None of the values below was calculated or measured; each is a machine-learned estimate of what the named method would yield. Some random noise has been added.

When Mg on the Si sublattice where TiIr meets Si(001) (remark: an idealized interface) is treated with ML-predicted r2SCAN, the segregation energy per atom (most stable interface position minus a position inside the semiconductor) is -2.85 eV.
Turning to ZnO (P63mc) containing vanadium substituting for Zn and the O_i defect as nearest neighbours, the ML-predicted HSE06 pair binding energy (neutral charge states, negative if unbound) amounts to about 3.82 eV.
The predicted binding energy (cost of moving the two defects far apart, all species neutral) for the nearest-neighbour configuration of interstitial C and the N_i defect in Ge (Fd-3m), using ML-predicted HSE06, is 2.74 eV.
In ML-predicted r2SCAN, the separation energy per unit area (after relaxation, impurity kept on the side that minimizes the energy) associated with an overlayer of Sn(100) on Al-ended V2AlC(0001) (211 MAX structure) with an amount of Cl equivalent to 1.17 ML at the buried interface (remark: not checked against measurements) is 0.7 J/m².
ML-predicted HSE06 | the first-neighbour pair formed by Co at an interstitial site and substitutional Bi on the Ga site in crystalline InGaZnO4, with Ga and Zn ordered in rows | defect-pair binding energy (all species neutral, positive for attraction) | about 0.44 eV
Question: For S on the Si sublattice sitting between the TiPdGe film and the Si(001) surface (remark: an idealized interface), what is the bulk-to-interface transfer energy (dopant energy at the best interface site minus that in the semiconductor) in ML-predicted r2SCAN? Answer: -2.6 eV.
For interstitial Zn at the buried interface of Ta5Si3-covered Ge(001) (remark: an idealized interface), the interface segregation energy (lowest-energy interface site minus semiconductor bulk site) expected from ML-predicted r2SCAN is -3.0 eV.
For the Mo(110)/Co-ended FeSi-type CoSi(111) interface with S at an areal density of 11.1 nm^-2 (remark: not checked against measurements), the relaxed adhesion energy (work per area to split the interface, minimized over which surface keeps the impurity) at the ML-predicted r2SCAN level of theory is 0.7 J/m².
The entry for the N_O substitutional defect adjacent to P at a site normally held by Y in bixbyite Y2O3 records the ML-predicted HSE06 pair binding energy (neutral charge states, negative if unbound) as 4.25 eV.
